## In₀.₄₃₇₅Al₀.₃₇₅Ga₀.₁₈₇₅P–GaP₀.₄₃₇₅As₀.₅₆₂₅ heterointerface on GaAs(001)
ML-HSE06 + spin-orbit coupling results
remark: this method failed a lab check
hole barrier from the first layer into the second: -0.56 eV

## P3₁21 Se(101̄0)/P4/nmm ThOS(001) interface
ML-r²SCAN+rVV10 results
remark: this method failed a lab check
work of separation: 0.32 J/m²

## yttrium(III) oxide in Ia3̄, Yᵢ diffusion, ion charge: 3, path: the easiest
ML-r²SCAN on a learned potential's paths results
migration barrier: 1.70 eV

## Cu₃Au(111) in contact with ZnGa₂O₄(001)
ML-r²SCAN+rVV10 with HSE06 band edges results
electron barrier: 1.29 eV

## P6₃/mmc V₂AlC(0001)/Fm3̄m BaSe(100)
ML-r²SCAN+rVV10 with HSE06 band edges results
remark: this method failed a lab check
electron barrier: 0.04 eV

## In0.6875Al0.125Ga0.1875As/In0.75Ga0.25As0.875P0.125 on GaSb(110)
ML-HSE06 + spin-orbit coupling results
remark: this method failed a lab check
hole barrier from the first layer into the second: -0.02 eV

## K3CuTe2 in R-3c, temperature: 300
ML-r2SCAN meta-GGA results
mean lattice thermal conductivity with one isotope of each element at 300 K by the Boltzmann equation in r2SCAN: 0.90 W/(m K)

## BL RhBr₃
ML-r²SCAN+rVV10 results
remark: this method failed a lab check
work of separation: 0.227 J/m²

## Sc₇Mo in Cmmm
ML-r²SCAN+rVV10 results
energy of formation: 0.06 eV per atom

## CeY₃Nb₄Te₄Se₁₂ in P1̄
ML-HSE06 hybrid DFT results
estimated band gap: 0.77 eV

## Li₆Sb₂As in P6̄2m
ML-r2SCAN meta-GGA results
estimated band gap: 0.00 eV

## non-crystalline TaSiYOxNy (Ta:Si:Y = 63:30:7, O:N = 90:10)
ML-r2SCAN meta-GGA results
remark: a learned potential made the glass
formation energy: -2.77 eV/atom

## non-crystalline Si₀.₇₄Zr₀.₂₆O₂
ML-r²SCAN+rVV10 results
remark: a learned potential made the glass
density: 2.91 g/cm³

## B1 uranium monoarsenide
ML-GGA-PBEsol results
energy of formation: -0.64 eV per atom

## MgCr₄P₁₂O₃₆ in P1
ML-HSE06 hybrid DFT results
estimated band gap: 2.44 eV

## CaLaMnTiO₆ in Pc, (010) surface
ML-r²SCAN+U results
surface energy: 1.15 J/m²

## Ba₃LaZr₂Ta₂O₁₂ in Pn3̄m
ML-r2SCAN meta-GGA results
energy of formation: -3.36 eV per atom

## ZnAl₄ in R3̄m
ML-r²SCAN+rVV10 results
estimated band gap: 0.00 eV

## Ir₈Zn in R3̄, (101̄1) surface
ML-r2SCAN meta-GGA results
surface energy: 2.61 J/m²

## GdIn₃O₆ in C2, V_O (q = 0), O-rich
ML-r²SCAN+rVV10 results
defect formation energy: 4.31 eV

## bilayer LuI2
ML-r²SCAN+rVV10 results
remark: this method failed a lab check
work of separation: 0.217 J/m²

## CdAu gate electrode on amorphous HfO₂
ML-r2SCAN meta-GGA results
remark: a learned potential made the glass; this method failed a lab check
effective work function: 4.11 eV

## In₀.₁₈₇₅Ga₀.₈₁₂₅As₀.₆₂₅Sb₀.₃₇₅–Ga₀.₁₈₇₅In₀.₈₁₂₅As heterointerface on InP(001)
ML-HSE06 + spin-orbit coupling results
remark: this method failed a lab check
hole barrier from the first layer into the second: 0.27 eV

## CaAl₃ in P4/mmm
ML-r2SCAN meta-GGA results
energy of formation: -0.18 eV per atom